Predictions of a model fitted to DFT (not calculations).

rhombohedral perovskite lanthanum chromium oxide (11-20) surface, from the bulk band edges / ML-r2SCAN+U / conduction band minimum below the vacuum level 2.53 eV
SrGa2SiO3N2 (001) surface (P212121, orthorhombic), from the bulk band edges / ML-hybrid DFT (HSE06) / conduction band minimum below the vacuum level 1.42 eV
W5Sc5Se13 (211) surface (P1, triclinic), from the bulk band edges / ML-DFT (r2SCAN) / conduction band minimum below the vacuum level 3.96 eV
HfO2 (hafnia) (Pbcn, orthorhombic), (112)-oriented surface, from the bulk band edges / ML-DFT (r2SCAN) / conduction band minimum below the vacuum level 2.35 eV
BaCr2(P2O7)2 (P-1), (010) surface, from the bulk band edges / ML-r2SCAN+U / conduction band minimum below the vacuum level 3.57 eV
LaTaON2 (lanthanum tantalum oxynitride) (Fmmm, orthorhombic), (110)-oriented surface, from the bulk band edges / ML-hybrid DFT (HSE06) / conduction band minimum below the vacuum level 3.50 eV
OsSi4 (P-1), (001) surface, from the bulk band edges / ML-DFT (r2SCAN) / conduction band minimum below the vacuum level 4.11 eV
Sr5MoPdO7 (10-1) surface (P21, monoclinic), from the bulk band edges / ML-hybrid DFT (HSE06) / conduction band minimum below the vacuum level 1.05 eV
BaPuO3 (Pnma), (101) surface, from the bulk band edges / ML-DFT (r2SCAN) / conduction band minimum below the vacuum level 2.16 eV
FrPdRhO4 (Imma), (110) surface, from the bulk band edges / ML-DFT (r2SCAN) / conduction band minimum below the vacuum level 3.36 eV
AsSi2 (101) surface (I41/a, tetragonal), from the bulk band edges / ML-DFT (r2SCAN) / conduction band minimum below the vacuum level 3.99 eV
Nd2(CN2)3 (neodymium carbodiimide) (R-3c, rhombohedral), (01-12)-oriented surface, from the bulk band edges / ML-DFT (r2SCAN) (remark: 4f levels left out) / conduction band minimum below the vacuum level 2.08 eV
SrCu2(CO3)2Br2 (100) surface (P21, monoclinic), from the bulk band edges / ML-DFT (r2SCAN) / conduction band minimum below the vacuum level 5.61 eV
Sr2YAlTe5 (010) surface (Cmc21, orthorhombic), from the bulk band edges / ML-hybrid DFT (HSE06) / conduction band minimum below the vacuum level 4.15 eV
CaB4O7 (calcium tetraborate) (Pnma, orthorhombic), (100)-oriented surface, from the bulk band edges / ML-hybrid DFT (HSE06) / conduction band minimum below the vacuum level -1.56 eV
Ba3AlO4F (012) surface (P21, monoclinic), from the bulk band edges / ML-DFT (r2SCAN) / conduction band minimum below the vacuum level -0.89 eV